Machine-learning estimates for real and hypothetical materials (not first-principles results).

ML-r²SCAN run on cubic La6Mg23N in #225 finished: Θ_D = 320 K